Surrogate-model predictions

ML-predicted r2SCAN+rVV10 gives SrCN2(11-20) with a TmMg(100) overlayer (remark: this method failed a lab check: work of separation) a W_sep of 1.2 J/m².

ML-predicted r2SCAN+rVV10 gives cubic CuI(110) with a PtAl(110) overlayer (remark: this method failed a lab check: work of separation) a W_sep of 1 J/m².

ML-predicted r2SCAN+rVV10 gives Hf2S(10-12) with an Yb(111) overlayer a W_sep of 2.1 J/m².

ML-predicted r2SCAN+rVV10 predicts that Rh(111) on top of ilmenite-type ZnTiO3(0001) (remark: this method failed a lab check: a work of adhesion's change between two substrates) has a W_sep of 1.4 J/m².